Surrogate-model predictions

Compound & Space group & Case & Theory & Remark & Result \\
\hline
HfO2 & Pca21 & I on O's site next to interstitial Li & surrogate HSE06 & shallow levels aren't counted & transition level above valence band (+6/+4) 0.3 eV \\
3C-silicon carbide & - & migration of the Ta_C–V_C pair, 1- charge state & ML-estimated HSE06 & - & migration barrier 5.01 eV \\